# Neural-network predictions for real and hypothetical materials (not simulated directly)

ZrV14W (Cmmm) by ML-r2SCAN meta-GGA → interband part of Im ε(ω) at a photon energy of 3 eV 22
AgZr4C2 (Cmcm) by ML-r2SCAN meta-GGA → interband part of Im ε(ω) at a photon energy of 0.5 eV 52